Output of a DFT surrogate for known or invented materials (not calculations).

With ML-r2SCAN+rVV10, we obtain for BN(0001) [P6_3/mmc] with a RbNdO2(10-14) [R-3m] overlayer (remark: this method failed a lab check) an interfacial work of separation of 0.3 J m⁻².
With ML-r2SCAN+rVV10, we obtain for Sc2O2S(0001) [P6_3/mmc] with a Pt(110) [Fm-3m] overlayer (remark: this method failed a lab check) an interfacial work of separation of 1.4 J m⁻².
With ML-r2SCAN+rVV10, we obtain for InP(110) [F-43m] with a CaH2(011) [Pnma] overlayer (remark: this method failed a lab check) an interfacial work of separation of 1.1 J m⁻².
Calculations on HfO2(100) [Pca2_1] with a RuO2(110) [P4_2/mnm] overlayer with ML-r2SCAN+rVV10 (remark: this method failed a lab check) yield an interfacial work of separation of 1.9 J m⁻².
Calculations on CaTi2O4(001) [Cmcm] with a PdSi(111) [Pnma] overlayer with ML-r2SCAN+rVV10 (remark: this method failed a lab check) yield an interfacial work of separation of 1.9 J m⁻².
With ML-r2SCAN+rVV10, we obtain for I41/amd Sn(100) on Fm-3m RbH(100) (remark: this method failed a lab check) an interfacial work of separation of 0.4 J m⁻².
With ML-r2SCAN+rVV10, we obtain for ZnSnP2(101) [I-42d] with a CaAgP(10-10) [P-62m] overlayer (remark: this method failed a lab check) an interfacial work of separation of 1.5 J m⁻².
With ML-r2SCAN+rVV10, we obtain for Im-3m Na(110) on P63cm YInO3(11-20) (remark: this method failed a lab check) an interfacial work of separation of 1.1 J m⁻².
Calculations on AlInAs2(100) [P-4m2] [zincblende (110)] with an AgBr(100) [Fm-3m] overlayer with ML-r2SCAN+rVV10 (remark: this method failed a lab check) yield an interfacial work of separation of 0.8 J m⁻².
With ML-r2SCAN+rVV10, we obtain for CdTe(100) [F-43m] with a Ba3P2O8(0001) [R-3m] overlayer, lattice match 3 (remark: this method failed a lab check) an interfacial work of separation of 0.4 J m⁻².
Calculations on Fm-3m Na2Te(110) on R-3c Ga2O3(0001) with ML-r2SCAN+rVV10 (remark: this method failed a lab check) yield an interfacial work of separation of 1.0 J m⁻².
With ML-r2SCAN+rVV10, we obtain for TaON(100) [P2_1/c] with a CuInSe2(110) [I-42d] overlayer (remark: this method failed a lab check) an interfacial work of separation of 0.7 J m⁻².
With ML-r2SCAN+rVV10, we obtain for P63/mmc ZrNi3(0001) on F-43m BAs(100) (remark: this method failed a lab check) an interfacial work of separation of 3.1 J m⁻².
Calculations on Pbam Ca2SnO4(111) on Fm-3m TaC(100) with ML-r2SCAN+rVV10 (remark: this method failed a lab check) yield an interfacial work of separation of 1.5 J m⁻².
Calculations on Fd-3m ScNi2(100) on Cc Ga2S3(010) with ML-r2SCAN+rVV10 (remark: this method failed a lab check) yield an interfacial work of separation of 2.5 J m⁻².
Calculations on P-62m SrP(10-10) on Pmc21 AlInN2(110) [wurtzite (10-10)], fit 2 with ML-r2SCAN+rVV10 (remark: this method failed a lab check) yield an interfacial work of separation of 1.8 J m⁻².
Calculations on SrZn2As2(0001) [P-3m1] with a Nb4AlC3(0001) [P6_3/mmc] overlayer with ML-r2SCAN+rVV10 (remark: this method failed a lab check) yield an interfacial work of separation of 2.5 J m⁻².
With ML-r2SCAN+rVV10, we obtain for Cu3NbSe4(100) [P-43m] with a NbSi2(0001) [P6_222] overlayer (remark: this method failed a lab check) an interfacial work of separation of 1.4 J m⁻².
With ML-r2SCAN+rVV10, we obtain for Bi2Se3(0001) [R-3m] with a TiGa3(001) [I4/mmm] overlayer (remark: this method failed a lab check) an interfacial work of separation of 1.1 J m⁻².
Calculations on Fm-3m LiCl(100) on P4/nmm CuMnAs(001) with ML-r2SCAN+rVV10 (remark: this method failed a lab check) yield an interfacial work of separation of 0.5 J m⁻².
Calculations on Ba2TiO4(10-1) [P2_1/c] with a Nb4O5(100) [P4_2/nmc] overlayer with ML-r2SCAN+rVV10 (remark: this method failed a lab check) yield an interfacial work of separation of 1.9 J m⁻².
With ML-r2SCAN+rVV10, we obtain for R-3m NaRhO2(0001) on P63mc ZnO(10-10) (remark: this method failed a lab check) an interfacial work of separation of 1.1 J m⁻².
Calculations on SrO2(001) [I4/mmm] with a Fe4N(110) [Pm-3m] overlayer with ML-r2SCAN+rVV10 (remark: this method failed a lab check) yield an interfacial work of separation of 4.3 J m⁻².
Calculations on Fm-3m CaF2(111) on Fd-3m La2Zr2O7(110) with ML-r2SCAN+rVV10 (remark: this method failed a lab check) yield an interfacial work of separation of 0.7 J m⁻².
Calculations on SrZn2P2(0001) [P-3m1] with a Sc2O2S(0001) [P6_3/mmc] overlayer with ML-r2SCAN+rVV10 (remark: this method failed a lab check) yield an interfacial work of separation of 0.6 J m⁻².
With ML-r2SCAN+rVV10, we obtain for SrMg2As2(10-11) [P-3m1] with a BaMoO4(001) [I4_1/a] overlayer (remark: this method failed a lab check) an interfacial work of separation of 0.6 J m⁻².
Calculations on I4/mmm MoSi2(001) on I4mm Pb2ZrTiO6(110) [perovskite (100)] with ML-r2SCAN+rVV10 (remark: this method failed a lab check) yield an interfacial work of separation of 1.8 J m⁻².
With ML-r2SCAN+rVV10, we obtain for TiPtSn(110) [F-43m] with a CoSi(111) [P2_13] overlayer (remark: this method failed a lab check) an interfacial work of separation of 3.5 J m⁻².
With ML-r2SCAN+rVV10, we obtain for SrV2O6(100) [Pnma] with an AgCl(100) [Fm-3m] overlayer (remark: this method failed a lab check) an interfacial work of separation of 0.3 J m⁻².
With ML-r2SCAN+rVV10, we obtain for AgAlTe2(110) [I-42d] with an AlSb(111)B [F-43m] overlayer (remark: this method failed a lab check) an interfacial work of separation of 0.8 J m⁻².
With ML-r2SCAN+rVV10, we obtain for CdSiAs2(110) [I-42d] with a ZnO(10-10) [P6_3mc] overlayer (remark: this method failed a lab check) an interfacial work of separation of 1.2 J m⁻².
Calculations on LaRu2(111) [Fd-3m] with a GdNbO4(110) [C2/c] overlayer with ML-r2SCAN+rVV10 (remark: this method failed a lab check) yield an interfacial work of separation of 2.2 J m⁻².